Neither calculated nor measured, every value below is a machine-learned model's estimate of what the named method would find. Some random noise has been added.

For reference, the surrogate DFT-HSE06 binding energy (separated minus paired, all defects neutral) for the first-neighbour pair formed by an extra Mn atom on the monolayer and the Pd adatom in ML WSe2 is 2.46 eV.
With the surrogate r2SCAN+rVV10 functional, the relaxed work of separation for a film of Hf(0001) on polar orthorhombic hafnia-type ZrO2(210) with 9.5 atoms/nm² of Cl at the interface (remark: this method failed a lab check: a work of adhesion's change between two substrates) works out to 0.4 J m⁻².
Applied to Zn_Ge–Zn_i in diamond-cubic germanium, surrogate DFT-HSE06 gives the binding energy Eb (neutral pair from neutral constituents, > 0 is attractive) as 1.65 eV.
Entry for Bi on Al's site next to Zn on Al's site in α-Al2O3 (R-3c): surrogate DFT-HSE06 complex binding energy for neutral pair from neutral constituents (energy cost of separating the pair) = 5.43 eV.
For the (Mg_Ga + C_As) complex in zinc-blende AsGa, the surrogate DFT-HSE06 binding energy Eb for neutral defects (positive if bound) is 0.3 eV.
For reference, the surrogate DFT-r2SCAN relaxed work of adhesion for an overlayer of K(110) on YB6(111) with O at 4.2 atoms per nm² at the buried interface (remark: not checked against measurements) is 1.03 J m⁻².
The entry for Pt(111) on RuO2(100) with 11.5 Al atoms per square nanometre trapped beneath the film (remark: not checked against measurements) records the surrogate DFT-r2SCAN relaxed work of separation (impurity left on the energetically preferred surface) as 3.3 J m⁻².
Entry for Cu(111) on HfSiO4(101) with Cr at 5.7 atoms per nm² where the two meet (remark: this method failed a lab check: a work of adhesion's change between two substrates): surrogate r2SCAN+rVV10 relaxed separation work = 1.7 J m⁻².
For an interstitial Au atom at the interface of Ge(111) with an overlayer of Au (remark: an idealized interface), the surrogate DFT-r2SCAN bulk-to-interface segregation energy is -1.6 eV.
